- MnTi2Te4 (C2/m): ML-DFT (PBEsol) bulk modulus 55 GPa
- Li3BaSrPN4 (P-1): an ML model of an optimally tuned hybrid with spin-orbit coupling estimated band gap 3.42 eV
- Y2SiS5 (Pm), Y vacancy, at the allowed chemical potentials that minimize its formation energy: ML-r2SCAN with HSE06 band edges (remark: further charges may be stable) formation energy with Fermi level in mid gap 1.13 eV
- AcIr (Pm-3m), (210) surface: ML-r2SCAN meta-GGA work function 2.79 eV
- YMn4Cu9Ni2O24 (P63/m): ML-r2SCAN+U bulk modulus 192 GPa
- a-Sr2Sm2O5/GaN interface: ML-r2SCAN with hybrid band edges (remark: a learned potential made the glass; this method failed a lab check; 4f levels left out) electron barrier 1.23 eV
- Co2Ga9Ge (P-4m2): ML-r2SCAN meta-GGA energy of formation -0.03 eV per atom
- Ac10Se19(111) slab (P42/n): an ML model of the study of adsorption in HSE06 (starting from r2SCAN+rVV10's structures) adsorption energy of O by HSE06 0.81 eV
- Ti3NbB3O13 (R-3): ML-r2SCAN meta-GGA (remark: without LO-TO splitting) top optical phonon 1172 cm⁻¹
- Sr3Co(CLi)3 (P63/m), V_Sr migration, ion charge: 2, path: the easiest: ML-r2SCAN on a learned potential's paths migration barrier 0.75 eV
- Ba3SbN (P63/mmc), substitutional Y impurity at the Ba site: ML-r2SCAN+rVV10 with HSE06 band edges (remark: further charges may be stable) transition level above valence band (+1/0) 1.41 eV
- Gd3B9As8S8O18 (P21/m), calculated at 300 K: ML-r2SCAN meta-GGA isotopically pure lattice thermal conductivity 2.21 W/(m K)
- Na2NbSbO6(21-31) slab (R3): ML-r2SCAN meta-GGA ionization potential 5.97 eV
- ScRuIn(010) slab (Cmcm): ML-DFT (PBEsol) surface energy 1.15 J/m²
- Ta5AsC2 (Immm): ML-r2SCAN meta-GGA shear modulus 124 GPa
- Mg4Pd5Bi (P4/mmm): ML-r2SCAN meta-GGA plasma frequency 5.57 eV